According to ML-DFT (r2SCAN), VCoPt2 (P4/mmm) has a reflectance (550 nm) of 65 %.
At the ML-DFT (r2SCAN) level, CaHf₂As₃WN (P6₃/mmc, No. 194) shows a reflectance (550 nm) of 45 %.
According to ML-DFT (r2SCAN), La₆Ge₁₁Bi₃Pt₈Au₁₂ (P4̄m2, No. 115) has a reflectance (550 nm) of 51 %.
At the ML-DFT (r2SCAN) level, Th4Zr6Si5P3C2 (P4/mmm) shows a reflectance (550 nm) of 48 %.
According to ML-DFT (r2SCAN), VRh4Ir (Cmmm) has a reflectance (550 nm) of 76 %.
According to ML-DFT (r2SCAN), Hf2TiAlN (P1) has a reflectance (550 nm) of 50 %.
According to ML-DFT (r2SCAN), Zn₆AgPtBa₂ (C2/m, No. 12) has a reflectance (550 nm) of 59 %.
At the ML-DFT (r2SCAN) level, Y2SnC (P63/mmc) shows a reflectance (550 nm) of 51 %.
According to ML-DFT (r2SCAN), AgPrAs₂ (Pnma, No. 62) has a reflectance (550 nm) of 47 %.
At the ML-DFT (r2SCAN) level, Rh₇Ni₄Ti₇Sc₆ (C2, No. 5) shows a reflectance (550 nm) of 50 %.
According to ML-DFT (r2SCAN), Lu2Ni2Ga (Immm) has a reflectance (550 nm) of 53 %.
According to ML-DFT (r2SCAN), LaZrAg4 (P4/mmm) has a reflectance (550 nm) of 54 %.
According to ML-DFT (r2SCAN), Pt₂Rh₂La₂P₃ (I4̄m2, No. 119) has a reflectance (550 nm) of 44 %.
At the ML-DFT (r2SCAN) level, BaRh6Si4 (P-6m2) shows a reflectance (550 nm) of 53 %.
At the ML-DFT (r2SCAN) level, Co₂FeGeN (Im3̄, No. 204) shows a reflectance (550 nm) of 52 %.
At the ML-DFT (r2SCAN) level, AuCu₂Y₅ (Fmm2, No. 42) shows a reflectance (550 nm) of 58 %.
At the ML-DFT (r2SCAN) level, Ga₄Y₃Na (P4/mmm, No. 123) shows a reflectance (550 nm) of 62 %.
At the ML-DFT (r2SCAN) level, Y₄Ir₄Ti₃ (Immm, No. 71) shows a reflectance (550 nm) of 47 %.
At the ML-DFT (r2SCAN) level, ScRh₉Ti₂ (P4/mmm, No. 123) shows a reflectance (550 nm) of 65 %.
At the ML-DFT (r2SCAN) level, Al₁₃Pd₂ (C2/m, No. 12) shows a reflectance (550 nm) of 79 %.
According to ML-DFT (r2SCAN), Ga₂Cu₄La (I4/mmm, No. 139) has a reflectance (550 nm) of 59 %.
According to ML-r2SCAN+U, AgV6O15 (Cm) has a reflectance (550 nm) of 22 %.
According to ML-DFT (r2SCAN), Cu₃Zr₇ (C2/m, No. 12) has a reflectance (550 nm) of 59 %.
According to ML-DFT (r2SCAN), La3Ca2Sc (Cmmm) has a reflectance (550 nm) of 64 %.